compound  method  remark  result
amorphous germanium-arsenic-tellurium-selenium (8 at.% Ge, 53 at.% As, 12 at.% Te and 27 at.% Se)  ML-r2SCAN+D3  a learned potential made the glass  estimated band gap excluding tail states 1.36 eV
amorphous Ti59Sb41 oxide  ML-HSE06  a learned potential made the glass  estimated band gap including tail states 3.82 eV
a-Si$_{21.1}$Sc$_{14.7}$O$_{64.2}$  ML-HSE06  a learned potential made the glass  estimated band gap including tail states 5.59 eV
amorphous germanium-antimony-tellurium-selenium (43 at.% Ge, 7 at.% Sb, 35 at.% Te and 15 at.% Se)  ML-HSE06  a learned potential made the glass  estimated band gap excluding tail states 1.33 eV